Surrogate-model predictions for known or invented materials (not first-principles results):

According to ML-r2SCAN with HSE06 band edges, BePd on O-terminated diamond(001) (remark: this method failed a lab check) has an n-SBH of 3.12 eV.
According to ML-r2SCAN+D3, glassy germanium-tellurium (22 at.% Ge and 78 at.% Te) (remark: a learned potential made the glass) has a predicted energy gap excluding band tails of 0.92 eV.
At the ML-r2SCAN level, an AuCu/c-BN(001) Schottky contact shows an interfacial energy per unit area (γ_int) of 4.94 J/m².
According to ML-r2SCAN, the (0001) Bi2Na3K3 surface in R-3m, #166 has an E_vac − E_VBM of 2.40 eV.
According to ML-HSE06, In2RbCsAs8 in C2, #5 has a predicted energy band gap of 1.73 eV.
According to ML-r2SCAN+U and HSE06, SnNiTeS6 in P-31c, #163 has a high-frequency relative permittivity of 9.0.
According to ML-r2SCAN, GaAl7Na4K4Te16 in P1, #1 has a shear modulus G of 8.7 GPa.
According to an ML model of the study of adsorption in HSE06+D4 (starting from r2SCAN's structures), the (001) SnHf2 surface in C2/m, #12 has a ΔE_ads(OH) at the HSE06-D4 level of -2.25 eV.
According to ML-r2SCAN+rVV10, barium fluoride (111) covered by trigonal silicon nitride (10-10) (remark: this method failed a lab check) has a work of interfacial separation of 1.70 J/m².
According to ML-r2SCAN+rVV10 with HSE06 band edges, Al on Zn's site in Zn4TeSe3 in P-43m (remark: further charges may be stable) has a trap level E_t − E_v (+/0) of 2.10 eV.
According to ML-r2SCAN+rVV10, the (001) Ga2AlSc3Te9 surface in P-1, #2 (from the bulk band edges) has an E_vac − E_VBM of 5.45 eV.
At the ML-r2SCAN level, HfCu2Ni5 in C2/m, #12 shows a Drude plasma frequency calculated with r2SCAN of 3.38 eV.
At the ML-r2SCAN level, a neutral Li vacancy in LiCuTe in P4/nmm (Li-rich) shows a formation energy of 1.08 eV.
According to ML-r2SCAN, Mg5Ga2 on CdZnTe2(110) has an interfacial energy per unit area (γ_int) of -0.10 J/m².
According to ML-r2SCAN+rVV10, the tantalum diselenide–zirconium nitride chloride monolayer interface has an unrelaxed work of adhesion of 0.23 J/m².
According to ML-r2SCAN and r2SCAN+rVV10, ZnInAlS4 in I-4 has a high-frequency relative permittivity of 5.09.